According to ML-r2SCAN with HSE06 band edges, Ni_As in triclinic CsInSb3As in No. 2 (remark: further charges may be stable) has a transition level above valence band (+1/0) of 0.06 eV.
At the ML-r2SCAN with HSE06 band edges level, Pm_Ba in tetragonal Ba2ZnN2 (barium zinc nitride) in No. 139 (remark: further charges may be stable; 4f levels left out) shows a transition level above valence band (+1/0) of 1.26 eV.
According to ML-hybrid DFT (HSE06), Ti_Zn in monoclinic Zn2Sn2As3P in No. 5 (remark: further charges may be stable) has a transition level above valence band (+1/0) of 0.72 eV.
According to ML-r2SCAN+rVV10 with HSE06 band edges, C_As in tetragonal InAsS4 in No. 82 (remark: further charges may be stable) has a transition level above valence band (+1/0) of 0.67 eV.
According to ML-r2SCAN with HSE06 band edges, P_Cd in chalcopyrite CdSiP2 (remark: further charges may be stable) has a transition level above valence band (+1/0) of 1.04 eV.
At the ML-DD-RSH-CAM level, S_Ga in monoclinic CdGa4S7 (cadmium gallium sulfide) in No. 5 (remark: further charges may be stable) shows a transition level above valence band (+1/0) of 1.25 eV.
At the ML-r2SCAN with HSE06 band edges level, Al_i in cubic InAl3P4 (indium aluminum phosphide) in No. 215 (remark: further charges may be stable) shows a transition level above valence band (+1/0) of 2.32 eV.
At the ML-DD-RSH-CAM level, Te_Br in monoclinic Be2SnBr6 (beryllium tin bromide) in No. 7 (remark: further charges may be stable) shows a transition level above valence band (+1/0) of 1.81 eV.
According to ML-DD-RSH-CAM, Si_Sb in monoclinic SbB15Se16 in No. 8 (remark: further charges may be stable) has a transition level above valence band (+1/0) of 0.62 eV.
According to ML-DD-RSH-CAM, Th_i in cubic ThP2O7 (remark: further charges may be stable) has a transition level above valence band (+1/0) of 7.58 eV.
According to ML-hybrid DFT (HSE06), Mg on Cu's site in BaYCuSe3 in Cmcm (remark: further charges may be stable) has a transition level above valence band (+1/0) of 1.74 eV.
According to ML-hybrid DFT (HSE06), Cr_Li in rhombohedral Li8PbO6 (lithium lead oxide) in No. 148 (remark: further charges may be stable) has a transition level above valence band (+1/0) of 3.09 eV.